These calculated values have been blurred a little, so none is exact.

For Mg in place of Al, Ga or In at the interface of In0.5Al0.5P on In0.5Ga0.5P(001) (1.55×10¹⁴ per cm²), the partition energy (inside In0.5Al0.5P less inside In0.5Ga0.5P) expected from approximate DFT-HSE06 is about 0.10 eV.
The table lists the approximate DFT-HSE06 partition energy (inside In0.25Ga0.75N less inside GaN) for As in place of N at the interface of In0.25Ga0.75N on GaN(0001) (2.85×10¹⁴ per cm²) as about -0.30 eV.
Density functional theory with approximate DFT-HSE06 puts the partition energy (inside Ge less inside Si0.25Ge0.75) for N in place of Ge or Si at the interface of Ge on Si0.25Ge0.75(001) (1.59×10¹⁴ per cm²) (remark: another sort of site lies lower; the alloy is an ordered stand-in) at 0.13 eV.
We consider C in place of Ge or Si at the interface of Si0.75Ge0.25 on Si(001) (1.69×10¹⁴ per cm²) (remark: the alloy is an ordered stand-in), for which the approximate DFT-r2SCAN partition energy (inside Si0.75Ge0.25 less inside Si) is about 0.21 eV.
Turning to substitutional C on the As or P site at the In$_{0.5}$Ga$_{0.5}$P/GaAs(001) heterointerface (1.56×10¹⁴ per cm²), the approximate DFT-r2SCAN partition energy (inside In0.5Ga0.5P less inside GaAs) amounts to 0.2 eV.
